| Crystal | Space group | System | Method | Remark | Result |
|---|---|---|---|---|---|
| Pr(HF)(InF4)2F | P21/m, No. 11 | - | ML-r²SCAN | 4f levels left out | predicted derivative of the smallest direct gap with respect to ln V -4.1 eV |
| YMgGaO4 | Pnma | - | ML-r²SCAN | - | electron-polaron mass m_pol 0.6 m₀ |
| C15H12ClP3O | P21, No. 4 | - | ML-r²SCAN + SOC | - | bandgap (r2SCAN, SOC included) 3.2 eV |
| K2Rb2CdAs2 | P2/c, No. 13 | - | ML-r²SCAN+rVV10 shifted to the HSE06 gap | - | n∞ 2.4 |
| HgZn2O3 | Cc, No. 9 | neutral missing O atom, μ_O at the O-rich limit | ML-r²SCAN+rVV10 | - | formation energy without structural relaxation 2.8 eV |
| Ca2TiSe4(110) slab | P2/c, No. 13 | from the bulk band edges | ML-HSE | - | electron affinity (EA) 4.0 eV |
| KTlCr2O8 | P-3, No. 147 | - | ML-r²SCAN + SOC | - | bandgap (r2SCAN, SOC included) 2.4 eV |
| K3TaSe4 | R3, No. 146 | - | ML-r²SCAN+rVV10 shifted to the HSE06 gap | - | direct absorption edge (α = 10 μm⁻¹) 3.2 eV |
| Tm3InS6(010) slab | Pnnm, No. 58 | from the bulk band edges | ML-r²SCAN | 4f levels left out | electron affinity (EA) 4.6 eV |
| PH4MnI3 | P63, No. 173 | - | ML-r²SCAN+U+rVV10 shifted to the HSE06 gap | - | birefringence (λ = 589 nm) 0.04 |
| Zn4S(AsS4)2 | P21/c, No. 14 | - | ML-r²SCAN | - | r²SCAN energy gap without spin-orbit interaction 2.1 eV |
| Pb(111) on NiSi2(110) (fluorite structure) | - | - | ML-r²SCAN+rVV10 | - | equilibrium interface separation deq 2.6 Å |